Surrogate-model predictions

With estimated r2SCAN+rVV10, we obtain for TiTe2(0001)/PdCoO2(01-12) a work of separation of 0.58 J/m².

Calculations on R32 Ni3S2(10-11) on Fd-3m LiZn(100) with estimated r2SCAN+rVV10 yield a work of separation of 1.77 J/m².